# Properties predicted by machine learning for known or invented materials

amorphous Sb11Se78Si11 / ML-r²SCAN+D3 (remark: a learned potential made the glass) / predicted electronic gap not counting tail states 1.47 eV
a-Mg0.64Al0.36O1.18 / ML-r²SCAN (remark: a learned potential made the glass) / predicted E_g including tail states 3.53 eV
a-Si0.95Sc0.05O1.98 / ML-HSE (remark: a learned potential made the glass) / predicted E_g including tail states 6.26 eV
a-Y0.43Ta0.4La0.12Si0.05O1.93 / ML-r²SCAN (remark: a learned potential made the glass) / predicted E_g including tail states 4.01 eV
a-Si0.42Se0.3Ge0.14Te0.14 / ML-r²SCAN+D3 (remark: a learned potential made the glass) / predicted electronic gap not counting tail states 1.48 eV
a-Te0.5Sb0.33Se0.17 / ML-HSE (remark: a learned potential made the glass) / predicted electronic gap not counting tail states 1.26 eV
a-Si0.86Y0.14O1.93 / ML-HSE (remark: a learned potential made the glass) / predicted E_g including tail states 6.06 eV
a-Se0.44Sb0.32S0.14Ge0.1 / ML-HSE (remark: a learned potential made the glass) / predicted electronic gap not counting tail states 2.00 eV
a-Si0.64Mg0.36O1.64 / ML-HSE (remark: a learned potential made the glass) / predicted E_g including tail states 5.49 eV
a-As0.51S0.26Ge0.09Te0.07Se0.07 / ML-r²SCAN+D3 (remark: a learned potential made the glass) / predicted electronic gap not counting tail states 1.52 eV
a-S0.58Ga0.22Ge0.2 / ML-HSE (remark: a learned potential made the glass) / predicted electronic gap not counting tail states 2.74 eV
a-Se0.76Sb0.15As0.09 / ML-HSE (remark: a learned potential made the glass) / predicted electronic gap not counting tail states 1.70 eV